formula	symmetry	method	remark	result
V₂AlC (0001)/tetragonal ZrO₂ (001) junction, fit 2	-	ML-r2SCAN+rVV10	this method failed a lab check	work of separation 2.85 J/m²
Mg₄Ti₇VO₁₆ (011̄2) surface	R3̄m	ML-r²SCAN	-	work function 2.96 eV